Estimates, from a fitted model

Columns: ML-estimated Young's modulus [GPa]; ML-estimated heat conductivity [W/(m K)]; ML-estimated enthalpy of formation [eV/atom]; ML-estimated fusion temperature [kelvin]; ML-estimated highest zone-center phonon frequency [THz]
Y5Mg5Al12Fe4Ge6 = 144 3.30 -0.50 1362 11.4
Ti₆Ge₆PBr₂₈ = 21.4 0.68 -1.03 543 10.5
Mg3CrN3 = 187 6.2 -0.88 1891 23.2
BaSrO2 = 116 2.45 -2.94 2293 8.18
Ti₀.₇Nb₀.₃C = 494 34.4 -0.93 3212 20.3
ZnAsSeO = 46.1 2.00 -0.90 952 20.7
Ti₁.₁₁Pt₀.₈₉ = 195 6.8 -0.84 1886 9.30
Ti0.62W0.38C = 521 30.8 -0.71 3132 21.2